Formula; Space group; Theory; Predicted band-gap energy [eV]
Mg2ZnCdSi2Ge2O12; P-1; ML-DFT-HSE06; 4.71